# Values estimated by a neural network for known or invented materials (not simulated directly)

Ru2InC4Ag (Pnnm, no. 58) was studied in ML-HSE06 hybrid DFT, where its estimated band gap equals 0.00 eV.

Within ML-HSE06 hybrid DFT, C4H6I2O (Fdd2, no. 43) is found to have an estimated band gap of 3.21 eV.

Within ML-DD-r²SCANH with spin-orbit coupling, Ba3Y2O5Te (P4/mmm) is found to have an estimated band gap of 3.72 eV.

ordered Na1.5Li0.5TeO3 (Fdd2, no. 43) was studied in ML-HSE06 hybrid DFT, where its estimated band gap equals 4.63 eV.

Ba4Ga2GeAs6 (P21, no. 4) was studied in ML-HSE06 hybrid DFT, where its estimated band gap equals 1.19 eV.

GdTi3Bi9Te3O27 (P21/c, no. 14) was studied in ML-HSE06 hybrid DFT, where its estimated band gap equals 3.32 eV.

Within ML-DD-RSH-CAM with spin-orbit coupling, Ag2HfTe3 (Cmce, no. 64) is found to have an estimated band gap of 0.92 eV.

Within ML-HSE06+D3, Ca2AsF (I-42d) is found to have an estimated band gap of 2.21 eV.